tetragonal ErZrAg$_{6}$ intermetallic (No. 123), (113) face by ML-DFT (r2SCAN) -> E$_{vac}$ − E$_{F}$ 4.0 eV
Cd2Sb2O7 (Imma), (110) surface by ML-DFT (r2SCAN) -> γ$_{surf}$ 1.4 J/m2
tetragonal vanadium selenide (V$_{5}$Se$_{2}$) (No. 139) by ML-r2SCAN+rVV10 -> enthalpy of formation -0.5 eV per atom
Sr2SnC3 (P-1), (001) surface by ML-r2SCAN+rVV10 -> γ$_{surf}$ 0.6 J/m2
LuZr2N3 (P-3m1), (0001) surface by an ML model of the study of adsorption in HSE06+D4 (starting from r2SCAN's structures) -> ΔE_Cl* (HSE06+D4) -3.3 eV
P-4m2 AlGaAs2(100) [zincblende (110)] on P63/mmc LaSeF(10-12) by ML-r2SCAN+rVV10 with HSE06 band edges -> valence band offset of the film with respect to the substrate 1.4 eV
cubic BaSr$_{2}$Ta$_{2}$Al$_{19}$Ru$_{12}$ (No. 216) by ML-DFT (r2SCAN) -> compression modulus 143 GPa
rhombohedral FrGe$_{3}$TaSe$_{9}$ (No. 148), germanium–tantalum anti-site defect pair, charge: 0 by ML-DFT (r2SCAN) -> E$_{f}$ (close antisite pair) 1.2 eV
Fm-3m Pt(100) on Fd-3m La2Hf2O7(110) by ML-r2SCAN+rVV10 (remark: this method failed a lab check) -> separation work 1.1 J/m2
1L-PbI$_{2}$ supported on RuAl (110) by ML-r2SCAN+rVV10 with HSE06 band edges (remark: this method failed a lab check) -> n-type Schottky barrier 0.7 eV
tetragonal LaTh$_{2}$Mn$_{6}$Al$_{2}$Ga$_{5}$Fe (No. 123) by ML-DFT (r2SCAN) -> plasma energy 2.0 eV
InAs–In$_{0.1875}$Al$_{0.3125}$Ga$_{0.5}$As heterointerface, strained to GaSb (001) by ML-HSE06 + SOC (remark: this method failed a lab check) -> conduction band offset of the second layer with respect to the first layer 0.5 eV